ML-r²SCAN gives Ca₂RhSi₂ (C2/m) a reflectivity at 550 nm of 44.5 %.